Estimates for ideal, clean interfaces

F-43m GaN(111)B on P63/mmc WS2(0001)
functional: estimated r2SCAN+rVV10
work of separation W_sep: 0.47 J/m2